# Learned estimates of DFT results for real and hypothetical materials

At the ML-DFT-HSE06 level, Al2CaHfNp2Rb3S11 (P63/mmc) shows a predicted E_g of 1.56 eV.

According to ML-r²SCAN+rVV10, amorphous tantalum tin boron magnesium oxynitride (Sn/(Ta+Sn+B+Mg) = 0.22, B/(Ta+Sn+B+Mg) = 0.2, Mg/(Ta+Sn+B+Mg) = 0.1, N/(N+O) = 0.08) (remark: a learned potential made the glass) has a Young's modulus of 98 GPa.

According to ML-PBEsol+U, CuMgGeVO6 (P-1) (remark: without LO-TO splitting) has a maximum zone-center phonon frequency (no LO-TO splitting) of 838 1/cm.

According to ML-DFT-r2SCAN, a neutral Ga vacancy in Ni20GaB14 (Fm-3m) (Ga-rich) has an E_f of 1.36 eV.

At the ML-PBE0 level, F3ISr (P-6m2) (remark: without LO-TO splitting) shows a maximum zone-center phonon frequency (no LO-TO splitting) of 424 1/cm.

According to ML-DFT-r2SCAN, BaTa on amorphous HfO2 (remark: a learned potential made the glass) has a rigid work of separation of 2.33 J m-2.

At the ML-DFT-r2SCAN level, the Ni host with Mo solute at T = 600 K shows a grain boundary segregation free energy of -0.28 eV.

According to ML-r²SCAN+rVV10 with HSE06 band edges, Pbca ZnAs(010) on P42/mnm SnO2(101), fit 3 has a valence band discontinuity ΔE_v (positive if higher in ZnAs) of 2.90 eV.